Machine-learning estimates, not calculations

compound & theory & remark & W$_{sep}$ [J/m^2] \\
\hline
Fm-3m Au(111)/P6/mmm NdGa$_2$(0001) & ML-predicted r2SCAN+rVV10 & - & 2.76 \\
I4/mcm Ta$_2$B(101)/P6$_3$/mmc Hf(0001) & ML-predicted r2SCAN+rVV10 & - & 4.58 \\
Fm-3m Ag(111) on P63/mmc ZrNi3(10-10) & ML-predicted r2SCAN+rVV10 & - & 2.95 \\
P-62m TaN(10-10)/Pm-3m RuAl(100) & ML-predicted r2SCAN+rVV10 & - & 5.67 \\
C2/m Hf$_2$Te(001)/I4/mmm Cs$_2$HgO$_2$(110) & ML-predicted r2SCAN+rVV10 & this method failed a lab check: work of separation & 0.99 \\
R-3m Ti$_5$Al$_2$C$_3$(0001)/Fd-3m HfMo$_2$(110) & ML-predicted r2SCAN+rVV10 & - & 3.98 \\
Fm-3m ThO2(110) on Fd-3m Si(100) & ML-predicted r2SCAN+rVV10 & - & 1.24 \\
P4/mbm Hf$_3$Si$_2$(111)/I4$_1$/amd TbVO$_4$(110) & ML-predicted r2SCAN+rVV10 & this method failed a lab check: work of separation & 2.3 \\
Zn(0001) on VSi2(0001) (C40 structure) & ML-predicted r2SCAN+rVV10 & this method has passed no lab check, and failed one on pairs that react & 1.92 \\
P2$_1$/c MoO$_2$(010)/I4/mcm Hf$_2$Ge(112) & ML-predicted r2SCAN+rVV10 & - & 3.3 \\
I-42d ZnGeP2(110) on Immm CsS(101) & ML-predicted r2SCAN+rVV10 & - & 0.54 \\
Pmc2$_1$ ScAlN$_2$(100) [wurtzite (11-20)]/P-3m1 TiS$_2$(0001) & ML-predicted r2SCAN+rVV10 & - & 0.95 \\